crystal	space group	theory	result
CaCu5-type YNi5(10-10) surface	-	an ML model of the study of adsorption in HSE06 (starting from r2SCAN's structures)	E_ads of CO (HSE06) -2.3 eV
orthorhombic Rh4Cu2B3(010) surface	Amm2, No. 38	an ML model of the study of adsorption in HSE06+D4 (starting from r2SCAN's structures)	adsorption energy ΔE_F calculated with HSE06+D4 -0.9 eV